Surrogate-model predictions

formula; theory; remark; work of separation [J/m²]
film of α-B6O(01-12) on rhombohedral Sb2Te3(0001); ML-r2SCAN+rVV10; -; 1.54
film of orthorhombic BaPd(010) on hexagonal Cd(10-10); ML-r2SCAN+rVV10; -; 1.24
NiGe(210) covered by AgMg(110); ML-r2SCAN+rVV10; this method has passed no lab check, and failed one on pairs that react; 2.09
film of hexagonal Ru(0001) on orthorhombic BaZnOS(010); ML-r2SCAN+rVV10; this method failed a lab check: work of separation; 1.61
film of cubic CrN(100) on cubic CdTe(100); ML-r2SCAN+rVV10; -; 0.66
film of orthorhombic Te2SO7(010) on tetragonal LaOBr(001); ML-r2SCAN+rVV10; -; 0.19
film of C15 PrPt2(111) on tetragonal AgLaOS(001); ML-r2SCAN+rVV10; this method failed a lab check: work of separation; 2.42
film of cubic antiperovskite Ca3PN(110) on tetragonal Si3Ge(112) [diamond structure (110)]; ML-r2SCAN+rVV10; -; 1.26
TaN-ended tungsten carbide-structured TaN(10−11) covered by Os(0001); ML-r2SCAN+rVV10; this method has passed no lab check, and failed one on pairs that react; 4.06
film of monoclinic Co2Al9(001) on cubic CsAu(100); ML-r2SCAN+rVV10; this method failed a lab check: work of separation; 1.41
film of hexagonal Ti2GaC(0001) on inverse perovskite Ti3InN(110); ML-r2SCAN+rVV10; -; 3.75
film of tetragonal TaRu(101) on hexagonal Pt2B(0001); ML-r2SCAN+rVV10; -; 4.58
film of hexagonal PtSb(10-10) on tetragonal Cu2ZnGeSe4(101); ML-r2SCAN+rVV10; this method failed a lab check: work of separation; 0.83
Fm-3m Rh2P(100) on Fm-3m SrSe(100); ML-r2SCAN+rVV10; this method failed a lab check: work of separation; 1.68
P-3m1 La2O3(0001) on C2/c YNbO4(010); ML-r2SCAN+rVV10; -; 1.43
film of orthorhombic Pd3S(110) on wolframite-type ZnWO4(010); ML-r2SCAN+rVV10; this method failed a lab check: work of separation; 0.8